Surrogate-model predictions for known or invented materials

ML-r2SCAN with hybrid band edges gives the a-P2Hf2O9/1L-WS2 insulator-semiconductor interface (remark: a learned potential made the glass; this method failed a lab check) a ΔEc (barrier for electrons) of 2.19 eV.
ML-r2SCAN with hybrid band edges gives the a-Al0.8Ti0.2O1.6/1L-WSe2 insulator-semiconductor interface (remark: a learned potential made the glass; this method failed a lab check) a ΔEc (barrier for electrons) of 0.80 eV.